Approximate values: calculated results with some random noise added.

In approximate HSE06+SOC, the hole barrier from the first layer into the second associated with the Al<sub>0.875</sub>In<sub>0.125</sub>P/GaP<sub>0.9375</sub>As<sub>0.0625</sub> interface, pseudomorphic on Al<sub>0.5</sub>Ga<sub>0.5</sub>P(001) is about -0.5 eV.
Turning to GaAs0.4375Sb0.5625/InP on InP(001), the approximate HSE06+SOC hole barrier from the first layer into the second amounts to 1.02 eV.
For a system consisting of the Si<sub>0.625</sub>Ge<sub>0.34375</sub>Sn<sub>0.03125</sub>/Ge<sub>0.75</sub>Si<sub>0.25</sub> interface, pseudomorphic on Si<sub>0.25</sub>Ge<sub>0.75</sub>(001), the approximate HSE06+SOC hole barrier from the first layer into the second is -0.13 eV.
In the case of the Ge/ZnSe<sub>0.6875</sub>S<sub>0.3125</sub> interface, pseudomorphic on Ge(110), the hole barrier from the first layer into the second from approximate HSE06+SOC is 1.7 eV.
Turning to the Ga<sub>0.5</sub>In<sub>0.5</sub>P/Ga<sub>0.875</sub>Al<sub>0.125</sub>As interface, pseudomorphic on GaAs(001), the approximate HSE06+SOC hole barrier from the first layer into the second amounts to about -0.3 eV.
Note on the Mg<sub>0.875</sub>Hg<sub>0.125</sub>Se/CdSe<sub>0.0625</sub>S<sub>0.9375</sub> interface, pseudomorphic on InP(001): hole barrier from the first layer into the second with approximate HSE06+SOC is 0.08 eV.
Checked the approximate HSE06+SOC hole barrier from the first layer into the second for the Ge<sub>0.65625</sub>Si<sub>0.34375</sub>/Ge<sub>0.8125</sub>Si<sub>0.1875</sub> interface, pseudomorphic on Ge(001) and got about -0.3 eV.
What does approximate HSE06+SOC give for the hole barrier from the first layer into the second of the AlP<sub>0.6875</sub>As<sub>0.3125</sub>/Ga<sub>0.8125</sub>In<sub>0.1875</sub>P interface, pseudomorphic on In<sub>0.1875</sub>Ga<sub>0.8125</sub>P(001)? about -0.59 eV.
Result for Hg0.6875Zn0.3125S0.375Te0.625/Zn0.0625Cd0.5625Mg0.375S0.375Te0.625 on ZnTe(001), approximate HSE06+SOC level, hole barrier from the first layer into the second: about 0.3 eV.
